SiO2–HfO2 glass (70 mol% SiO2, 30 mol% HfO2) by ML-r2SCAN with HSE06's shift (remark: a learned potential made the glass; this method failed a lab check) → estimated Tauc gap 6.27 eV
Se76S24 glass (at.%) by an ML model of a learned potential → density 3.59 g/cm³